Estimates, from a fitted model

Columns: ML-estimated Young's modulus [GPa]; ML-estimated thermal conductivity κ [W/(m K)]; ML-estimated Debye temperature [K]; ML-estimated bulk modulus [GPa]; ML-estimated formation enthalpy [eV/atom]
CoSrSi: 69, 20.8, 273, 34.1, -0.47
Mo5SiIn2: 235, 11.5, 355, 194, -0.09
cobalt(II) telluride (CoTe): 113, 15.1, 266, 81, -0.20
Al4Nb4TiC: 265, 12.8, 504, 166, -0.53
Ti3NiC: 224, 15.8, 511, 167, -0.58
Sm2SrAl1.5Cr0.5O7: 236, 2.29, 535, 171, -3.49
WCrNbTiHfC5: 454, 13.5, 626, 285, -0.60
Pt2Be17: 271, 50, 723, 148, -0.25